{"compound": "Pt3Ru3Ga", "space_group": "Cmcm", "method": "ML-r2SCAN", "reflectivity (633 nm) [%]": 72.1}
{"compound": "Ca3Cu4Ge4", "space_group": "Immm", "method": "ML-r2SCAN", "reflectivity (633 nm) [%]": 43.1}
{"compound": "Co8C3As2N3", "space_group": "P-3m1", "method": "ML-r2SCAN", "reflectivity (633 nm) [%]": 53.1}
{"compound": "TiCuIn", "space_group": "Pnma", "method": "ML-r2SCAN", "reflectivity (633 nm) [%]": 48.4}
{"compound": "Y₂Al₉CrRh₄W₂", "space_group": "Cmm2", "method": "ML-r2SCAN", "reflectivity (633 nm) [%]": 53.9}
{"compound": "Ba₄Pd₂NiZn", "space_group": "P-6m2", "method": "ML-r2SCAN+rVV10", "reflectivity (633 nm) [%]": 47.5}
{"compound": "ZrGa₂Al₅", "space_group": "R-3m", "method": "ML-r2SCAN", "reflectivity (633 nm) [%]": 69.3}
{"compound": "Ca₅Au₄In", "space_group": "P4/mmm", "method": "ML-r2SCAN", "reflectivity (633 nm) [%]": 70.1}
{"compound": "La₃Ni₄Zn₇", "space_group": "C2/m", "method": "ML-r2SCAN", "reflectivity (633 nm) [%]": 61.3}
{"compound": "CaMg3In", "space_group": "P21/m", "method": "ML-r2SCAN", "reflectivity (633 nm) [%]": 69.5}
{"compound": "MgInTe₄", "space_group": "C2/m", "method": "ML-r2SCAN+rVV10", "reflectivity (633 nm) [%]": 52.0}
{"compound": "Y₄RhZn₂Al", "space_group": "R-3m", "method": "ML-r2SCAN", "reflectivity (633 nm) [%]": 48.5}